Estimates from a network trained on simulations (not calculations):

We ran ML-r2SCAN on a Ti3Ag gate electrode on amorphous Al2O3 (remark: a learned potential made the glass; this method failed a lab check) and found that its Φm,eff is 3.77 eV.
We ran ML-r2SCAN on a CoGe gate electrode on amorphous HfO2 (remark: a learned potential made the glass; this method failed a lab check) and found that its Φm,eff is 4.30 eV.
We ran ML-r2SCAN on a crystalline Ta3ZrN4 gate electrode on amorphous Al2O3, with 2 O/nm² at the interface (remark: a learned potential made the glass; this method failed a lab check) and found that its Φm,eff is 5.35 eV.
When a crystalline Hf3Al gate electrode on amorphous Al2O3, with 7 O/nm² at the interface is calculated with ML-r2SCAN (remark: a learned potential made the glass; this method failed a lab check), the Φm,eff is 3.44 eV.